{"formula": "SrErCuS3", "sg": "Cmcm", "case": "Sr on Cu's site, in the growth that favours it most", "xc": "ML-r²SCAN with HSE06 band edges", "remark": "further charges may be stable", "defect formation energy with E_F halfway between the VBM and CBM [eV]": 3.81}
{"formula": "tilasite (CaMg(AsO4)F)", "case": "La(Ca), optimal growth conditions for forming the defect", "xc": "ML-r²SCAN with HSE06 band edges", "remark": "further charges may be stable", "defect formation energy with E_F halfway between the VBM and CBM [eV]": -0.40}
{"formula": "stannite Cu2ZnSnS4", "case": "K on the Zn site, in the growth environment that most promotes this defect", "xc": "ML-r²SCAN with HSE06 band edges", "remark": "further charges may be stable", "defect formation energy with E_F halfway between the VBM and CBM [eV]": 2.36}
{"formula": "GaAl3O6", "sg": "P-1", "case": "O(i)", "xc": "an ML model of the study of a defect (r²SCAN, against HSE06's band edges)", "remark": "further charges may be stable", "formation energy of the defect with the Fermi level at mid-gap, under growth conditions that favour it [eV]": 3.44}
{"formula": "tetragonal double perovskite Sr2GaSbO6", "case": "H(i), optimal growth conditions for forming the defect", "xc": "ML-r²SCAN with HSE06 band edges", "remark": "further charges may be stable", "defect formation energy with E_F halfway between the VBM and CBM [eV]": 0.36}
{"formula": "BiIn2Se4", "sg": "P4/nnc", "case": "As on Se's site, in the growth that favours it most", "xc": "ML-r²SCAN+rVV10 with HSE06 band edges", "remark": "further charges may be stable", "defect formation energy with E_F halfway between the VBM and CBM [eV]": 0.63}
{"formula": "AlAsO4", "sg": "P3121", "case": "Ge(Al), optimal growth conditions for forming the defect", "xc": "ML-r²SCAN with HSE06 band edges", "remark": "further charges may be stable", "defect formation energy with E_F halfway between the VBM and CBM [eV]": 0.38}
{"formula": "La4Ce6Sn2Br8O13", "sg": "R-3m", "case": "V(La), optimal growth conditions for forming the defect", "xc": "ML-r²SCAN with HSE06 band edges", "remark": "further charges may be stable", "defect formation energy with E_F halfway between the VBM and CBM [eV]": 0.87}
{"formula": "GaSi3C3N", "sg": "Pmm2", "case": "Ni(Ga)", "xc": "an ML model of the study of a defect (r²SCAN, against HSE06's band edges, with one trapped carrier's self-interaction removed)", "remark": "further charges may be stable", "formation energy of the defect with the Fermi level at mid-gap, under growth conditions that favour it [eV]": 3.45}
{"formula": "SrHfN2", "sg": "R-3m", "case": "S(N), optimal growth conditions for forming the defect", "xc": "ML-r²SCAN with HSE06 band edges", "remark": "further charges may be stable", "defect formation energy with E_F halfway between the VBM and CBM [eV]": 1.54}
{"formula": "Ta2O5(CO2)", "sg": "C2/m", "case": "Re(Ta), optimal growth conditions for forming the defect", "xc": "ML-r²SCAN with HSE06 band edges", "remark": "further charges may be stable", "defect formation energy with E_F halfway between the VBM and CBM [eV]": 0.58}
{"formula": "AgInP2Se6", "sg": "P-31c", "case": "F(Se), optimal growth conditions for forming the defect", "xc": "ML-r²SCAN+rVV10 with HSE06 band edges", "remark": "further charges may be stable", "defect formation energy with E_F halfway between the VBM and CBM [eV]": 1.03}
{"formula": "LiNi2ScO4", "sg": "Cmmm", "case": "Mn(Ni), optimal growth conditions for forming the defect", "xc": "ML-r²SCAN with HSE06 band edges", "remark": "further charges may be stable", "defect formation energy with E_F halfway between the VBM and CBM [eV]": 0.35}
{"formula": "zinc-blende BeTe", "case": "Li(Be), optimal growth conditions for forming the defect", "xc": "ML-r²SCAN with HSE06 band edges", "remark": "further charges may be stable", "defect formation energy with E_F halfway between the VBM and CBM [eV]": 0.05}
{"formula": "P2S7", "sg": "P21/c", "case": "I(S), optimal growth conditions for forming the defect", "xc": "ML-r²SCAN+rVV10 with HSE06 band edges", "remark": "further charges may be stable", "defect formation energy with E_F halfway between the VBM and CBM [eV]": 1.81}
{"formula": "Mg2BrCl3", "sg": "R-3m", "case": "Se(Br), optimal growth conditions for forming the defect", "xc": "ML-r²SCAN+rVV10 with HSE06 band edges", "remark": "further charges may be stable", "defect formation energy with E_F halfway between the VBM and CBM [eV]": 0.99}
{"formula": "Mg2Al2S5", "sg": "P-3m1", "case": "Ca(Al), optimal growth conditions for forming the defect", "xc": "ML-r²SCAN with HSE06 band edges", "remark": "further charges may be stable", "defect formation energy with E_F halfway between the VBM and CBM [eV]": 0.21}
{"formula": "Bi2S3", "sg": "Pnma", "case": "Fe on Bi's site, in the growth that favours it most", "xc": "ML-r²SCAN+rVV10 with HSE06 band edges", "remark": "further charges may be stable", "defect formation energy with E_F halfway between the VBM and CBM [eV]": 1.22}
{"formula": "YGaO3", "sg": "Pnma", "case": "interstitial Zn", "xc": "an ML model of the study of a defect (r²SCAN, against HSE06's band edges)", "remark": "further charges may be stable", "formation energy of the defect with the Fermi level at mid-gap, under growth conditions that favour it [eV]": 3.95}
{"formula": "Sb4Se3S3", "sg": "Pmc21", "case": "Pd on Sb's site", "xc": "an ML model of the study of a defect (r²SCAN+rVV10, against HSE06's band edges)", "remark": "further charges may be stable", "formation energy of the defect with the Fermi level at mid-gap, under growth conditions that favour it [eV]": 0.80}
{"formula": "Bi1 P1 Sr2 Zn1", "sg": "P2_1/m", "case": "substitutional potassium on the zinc site, in the growth environment that most promotes this defect", "xc": "ML-r²SCAN+rVV10 with HSE06 band edges", "remark": "further charges may be stable", "defect formation energy with E_F halfway between the VBM and CBM [eV]": 1.73}
{"formula": "ZrO2", "sg": "P42/nmc", "case": "Hf on Zr's site, in the growth that favours it most", "xc": "ML-r²SCAN with HSE06 band edges", "remark": "further charges may be stable", "defect formation energy with E_F halfway between the VBM and CBM [eV]": 0.03}
{"formula": "Ga5P3Se3", "sg": "Pmm2", "case": "Cu(Ga), optimal growth conditions for forming the defect", "xc": "ML-r²SCAN with HSE06 band edges", "remark": "further charges may be stable", "defect formation energy with E_F halfway between the VBM and CBM [eV]": 0.59}
{"formula": "Cu2ZrSeS2", "sg": "I-42m", "case": "Ca(i)", "xc": "an ML model of the study of a defect (r²SCAN, against HSE06's band edges)", "remark": "further charges may be stable", "formation energy of the defect with the Fermi level at mid-gap, under growth conditions that favour it [eV]": 2.93}